Estimates, from a fitted model

ML-estimated incompressibility [GPa]:
K2Sr(GeO3)2 (R-3m) is 57
CeSmO3 is 132
Cu3.74Si0.26 is 143
Ho1.9La0.1Ti2O7 is 202
Cs2Ba(CO3)2 is 31.0
Ta0.92Cu0.01O0.99 (I41md) is 282
LaRu4Mg12 (Im-3) is 68
CdAu2 is 122
Co(VO3)3 is 64
LiSc0.99Cr0.01SiO4 is 129
PdNiO2 is 179
S4Pt6.49Sn5.51 (Im-3) is 121
IC6 is 43.4
Ir0.89Os0.11 is 347
Dy4MoSn4O16 is 181
Sr(NbS3)2 is 48.0